HoIr2Ge2 in Pm was studied in ML-r2SCAN (remark: 4f levels left out), where its predicted band gap equals 0.00 eV. ScSnBiS5 in P63mc was studied in ML-r2SCAN+rVV10, where its electron effective mass equals 0.37 m_e.